A fitted model's guesses for known or invented materials (not simulated directly)

| Formula | Functional | Areal energy density of the interface [J m-2] |
|---|---|---|
| NbCr2 contact to GaAs(110) | ML-DFT-r2SCAN | 0.80 |